Estimated by a model fitted to DFT

film of ScSb (100) on HfB2 (0001) | ML-predicted r²SCAN+rVV10 | work of separation 2.93 J/m²
film of In (101) on TmAu (111) | ML-predicted r²SCAN+rVV10 | work of separation 2.08 J/m²
film of SrAgP (0001) on CdCl2 (0001) | ML-predicted r²SCAN+rVV10 | work of separation 0.57 J/m²
film of MoO3 (100) on MgGeO3 (110) | ML-predicted r²SCAN+rVV10 | work of separation 0.32 J/m²
film of Ga4GeO8 (20-1) on SnSe (010) (Cmcm) | ML-predicted r²SCAN+rVV10 | work of separation 0.41 J/m²
film of SrHg (100) on trigonal La2O3 (01-11) | ML-predicted r²SCAN+rVV10 (remark: this method failed a lab check: work of separation) | work of separation 0.75 J/m²
Pm-3m NdB6(111) on Pnma Ni3B(010) | ML-predicted r²SCAN+rVV10 | work of separation 3.58 J/m²
CoAl(110) on Y-ended YB2(0001) (aluminium diboride structure) | ML-predicted r²SCAN+rVV10 (remark: this method has passed no lab check, and failed one on pairs that react) | work of separation 3.12 J/m²
film of PrMg2 (100) on GdSb (100) | ML-predicted r²SCAN+rVV10 | work of separation 2.01 J/m²
film of V (100) on AuSn (10-10) | ML-predicted r²SCAN+rVV10 | work of separation 3.18 J/m²
Tl(0001) on WO3(010) (monoclinic tungsten trioxide structure) | ML-predicted r²SCAN+rVV10 (remark: this method failed a lab check: a work of adhesion's change between two substrates) | work of separation 0.57 J/m²
Ti (0001) in contact with YF3 (111) | ML-predicted r²SCAN+rVV10 (remark: this method failed a lab check: a work of adhesion's change between two substrates) | work of separation 1.34 J/m²
P63/mmc Nb2GaC(0001) on F-43m ZnSe(111)A | ML-predicted r²SCAN+rVV10 (remark: this method failed a lab check: work of separation) | work of separation 2.27 J/m²
film of Pd4Se (100) on ZnGeP2 (100) | ML-predicted r²SCAN+rVV10 (remark: this method failed a lab check: work of separation) | work of separation 3.11 J/m²
film of TiN (100) on Ti3SiC2 (10-12) | ML-predicted r²SCAN+rVV10 | work of separation 2.45 J/m²
film of Ag2BaSnS4 (010) on TlSbTe2 (01-12) | ML-predicted r²SCAN+rVV10 | work of separation 0.48 J/m²
F-43m AlSb(110) on Pnnm RuAs2(001) | ML-predicted r²SCAN+rVV10 | work of separation 1.45 J/m²
film of Ti5Si4 (001) on LaBi (100) | ML-predicted r²SCAN+rVV10 | work of separation 1.7 J/m²
P6/mmm FeSn(10-10) on Pm-3m Cu3Au(110) | ML-predicted r²SCAN+rVV10 | work of separation 2.45 J/m²
film of HfSi2 (010) on SiO2 (001) (P41212) | ML-predicted r²SCAN+rVV10 (remark: this method failed a lab check: work of separation) | work of separation 2.98 J/m²
film of Ta4N5 (001) on Ta (110) | ML-predicted r²SCAN+rVV10 | work of separation 3.37 J/m²
film of Pt2Ge3 (100) on V3Sn (111) | ML-predicted r²SCAN+rVV10 | work of separation 4.22 J/m²
film of ZrMo2 (111) on TaSi2 (10-11) | ML-predicted r²SCAN+rVV10 | work of separation 4.84 J/m²
film of Pd2Si (0001) on NbP (001) | ML-predicted r²SCAN+rVV10 | work of separation 3.91 J/m²
film of V3Sn (110) on BaHI (001) | ML-predicted r²SCAN+rVV10 (remark: this method failed a lab check: work of separation) | work of separation 0.72 J/m²
film of InTe (100) on CdZnTe2 (112) [zincblende (110)] | ML-predicted r²SCAN+rVV10 (remark: this method failed a lab check: work of separation) | work of separation 0.34 J/m²
film of hexagonal La (0001) on RuGa2 (010) | ML-predicted r²SCAN+rVV10 (remark: this method failed a lab check: work of separation) | work of separation 2.97 J/m²
film of V3Sb (111) on SrGa2Te4 (010) | ML-predicted r²SCAN+rVV10 (remark: this method failed a lab check: work of separation) | work of separation 1.28 J/m²
film of cubic NbN (100) on RuAl (110) | ML-predicted r²SCAN+rVV10 | work of separation 3.42 J/m²
film of YF3 (010) on ZnSnSb2 (100) | ML-predicted r²SCAN+rVV10 | work of separation 0.19 J/m²
film of Sn (110) on RbDyO2 (0001) | ML-predicted r²SCAN+rVV10 (remark: this method failed a lab check: work of separation) | work of separation 0.39 J/m²
P4/mmm PdHg(111) on F-43m SiC(100) | ML-predicted r²SCAN+rVV10 (remark: this method failed a lab check: work of separation) | work of separation 3.8 J/m²